Q: What does an ML model of the study of a defect (r2SCAN, against HSE06's band edges) give for the point defect Au_Ti in trigonal Ti2SnO6 [P-31m] (remark: further charges may be stable)?
A: The defect formation energy at mid-gap under the most favorable growth conditions is 3.03 eV.

Task: estimate the ML-HSE06 result for trigonal Ca2H2(CN2) [P-3m1].
Answer: predicted energy gap 4.40 eV